# Output of a DFT surrogate for real and hypothetical materials (not simulated directly)

With ML-DFT-r2SCAN, we obtain for a crystalline HfZrC₂ gate on a-Al₂O₃, with 2 O/nm² at the interface (remark: a learned potential made the glass) a unrelaxed work of separation of 3.19 J/m².

With ML-DFT-r2SCAN, we obtain for Ru3Cr on amorphous HfSiO4 (remark: a learned potential made the glass) a unrelaxed work of separation of 1.26 J/m².

With ML-DFT-r2SCAN, we obtain for an In₃Sr gate on a-HfO₂ (remark: a learned potential made the glass) a unrelaxed work of separation of 1.64 J/m².

With ML-DFT-r2SCAN, we obtain for a PdTa gate on a-ZrO₂ (remark: a learned potential made the glass) a unrelaxed work of separation of 2.61 J/m².

With ML-DFT-r2SCAN, we obtain for crystalline Nb3TiN4 on amorphous HfO2 (remark: a learned potential made the glass) a unrelaxed work of separation of 1.95 J/m².

Calculations on a crystalline SnZrC₂ gate on a-HfO₂ with ML-DFT-r2SCAN (remark: a learned potential made the glass) yield a unrelaxed work of separation of 1.52 J/m².

With ML-DFT-r2SCAN, we obtain for a Ru₃Lu gate on a-ZrO₂ (remark: a learned potential made the glass) a unrelaxed work of separation of 3.44 J/m².

With ML-DFT-r2SCAN, we obtain for crystalline Ti3WN4 on amorphous HfO2 (remark: a learned potential made the glass) a unrelaxed work of separation of 2.03 J/m².

With ML-DFT-r2SCAN, we obtain for a CdRu gate on a-HfSiO₄ (remark: a learned potential made the glass) a unrelaxed work of separation of 0.39 J/m².

With ML-DFT-r2SCAN, we obtain for a crystalline TiTlN₂ gate on a-HfO₂ (remark: a learned potential made the glass) a unrelaxed work of separation of 1.65 J/m².

Calculations on a GaPt gate on a-HfO₂ with ML-DFT-r2SCAN (remark: a learned potential made the glass) yield a unrelaxed work of separation of 1.25 J/m².

Calculations on a Lu₃Pb gate on a-HfO₂ with ML-DFT-r2SCAN (remark: a learned potential made the glass) yield a unrelaxed work of separation of 3.41 J/m².

Calculations on an Ag₃Ta gate on a-ZrO₂ with ML-DFT-r2SCAN (remark: a learned potential made the glass) yield a unrelaxed work of separation of 0.79 J/m².

With ML-DFT-r2SCAN, we obtain for a largely disordered Pt₃Y gate on a-Al₂O₃ (remark: a learned potential made the glass) a unrelaxed work of separation of 2.65 J/m².

With ML-DFT-r2SCAN, we obtain for crystalline TiZrC2 on amorphous HfO2 (remark: a learned potential made the glass) a unrelaxed work of separation of 1.78 J/m².

Calculations on a Mo₃Fe gate on a-HfO₂ with ML-DFT-r2SCAN (remark: a learned potential made the glass) yield a unrelaxed work of separation of 2.77 J/m².

Calculations on crystalline NbTaN2 on amorphous ZrO2 with ML-DFT-r2SCAN (remark: a learned potential made the glass) yield a unrelaxed work of separation of 2.14 J/m².

Calculations on a largely disordered Tl₃Ir gate on a-Al₂O₃, with 4.5 O/nm² at the interface with ML-DFT-r2SCAN (remark: a learned potential made the glass) yield a unrelaxed work of separation of 1.76 J/m².

With ML-DFT-r2SCAN, we obtain for a Ru₃Ti gate on a-ZrO₂, with 7 O/nm² at the interface (remark: a learned potential made the glass) a unrelaxed work of separation of 3.38 J/m².

With ML-DFT-r2SCAN, we obtain for crystalline Ta on amorphous HfSiO4 (remark: a learned potential made the glass) a unrelaxed work of separation of 2.56 J/m².

Calculations on a Ta₃Ga gate on a-SiO₂ with ML-DFT-r2SCAN (remark: a learned potential made the glass) yield a unrelaxed work of separation of 1.15 J/m².

With ML-DFT-r2SCAN, we obtain for a largely disordered HfPb gate on a-Al₂O₃, with 2 O/nm² at the interface (remark: a learned potential made the glass) a unrelaxed work of separation of 2.37 J/m².

Calculations on crystalline YRh on amorphous SiO2 with ML-DFT-r2SCAN (remark: a learned potential made the glass) yield a unrelaxed work of separation of 2.60 J/m².